These calculated values have been blurred a little, so none is exact

When the S-Ti pair (S(O)–Ti(Hf)) in monoclinic hafnium oxide is calculated with approximate DFT-HSE06, the transition level above valence band (+2/0) is 2.29 eV.
We ran approximate DFT-HSE06 on the Al-vacancy pair (Al(Ga)–V(O)) in monoclinic gallium oxide (remark: Al_Ga–v_O(+2) has rearranged away from the named sites) and found that its binding energy (positive if they attract) (Al_Ga(0) + v_O(+2) → Al_Ga–v_O(+2)) is 0.23 eV.
When the Cl-Y pair (Cl(O)–Y(Al)) in alpha-alumina is calculated with approximate DFT-HSE06, the binding energy (positive if they attract) (Cl_O(+1) + Y_Al(+1) → Cl_O–Y_Al(+2)) is 0.19 eV.